ML-HSE06+SOC predicts that a Si0.65625Ge0.3125Sn0.03125/SiGe (Ge fraction 0.84375) heterostructure, (110) orientation, at the in-plane lattice constant of Si (remark: this method failed a lab check) has a VBO (Si0.65625Ge0.3125Sn0.03125 − Si0.15625Ge0.84375) of -0.4 eV.
ML-r²SCAN+U gives monoclinic BaCdS2O8 (Cm) (remark: without LO-TO splitting) a highest phonon wavenumber at q = 0 (without LO–TO splitting) of 1213 cm-1.